Task: estimate the ML-r²SCAN shifted to the HSE06 gap result for LiNiRhF₆ (P4₂nm).
Answer: birefringence Δn at long wavelengths 0.041

Task: estimate the ML-r²SCAN shifted to the HSE06 gap result for MgB₄ (Pnma).
Answer: birefringence Δn at long wavelengths 0.54

Task: estimate the ML-r²SCAN shifted to the HSE06 gap result for Ca₂LaTaO₆ (P2₁/c).
Answer: birefringence Δn at long wavelengths 0.030

Q: What does ML-r²SCAN+U shifted to the HSE06 gap give for Sr2TeO4 (Pnma)?
A: The birefringence Δn at long wavelengths is 0.086.

Q: What does ML-r²SCAN+rVV10 shifted to the HSE06 gap give for BiBr2F (P63/mmc)?
A: The birefringence Δn at long wavelengths is 0.132.

Task: estimate the ML-r²SCAN shifted to the HSE06 gap result for Hg₂Mo₂O₇ (P2/c).
Answer: birefringence Δn at long wavelengths 0.266

Q: What does ML-r²SCAN+rVV10 shifted to the HSE06 gap give for NaFrGeOSeS (C2/m)?
A: The birefringence Δn at long wavelengths is 0.196.

Task: estimate the ML-r²SCAN shifted to the HSE06 gap result for Cs₂Sb₂OF₁₀ (P2₁/c).
Answer: birefringence Δn at long wavelengths 0.0111